Machine-learning estimates, not calculations

Formula, Space group, Case, Method, Remark, Result
monoclinic HfO2, P21/c, Se on O's site next to interstitial Cu, surrogate HSE, -, binding energy E_b (> 0 is attractive) for (Se_O-Cu_i)^•••••• from Se_O^•••• + Cu_i^•• -1.38 eV
α-Al2O3, R-3c, F on O's site next to Fe on Al's site, surrogate HSE, shallow levels aren't counted, ε(0/-1) − E_v 6.82 eV
InGaZnO4, "P2/m, no. 10", "complex of the zinc vacancy and an interstitial manganese atom, an ordered alloy", estimated HSE, shallow levels aren't counted, E_c − ε(+3/+2) 2.56 eV
c-In2O3, -, complex of a sulfur substitutional on oxygen and the indium vacancy, ML-estimated HSE, -, binding energy E_b (> 0 is attractive) for (S_O-V_In)^• from S_O^• + V_In^× 4.85 eV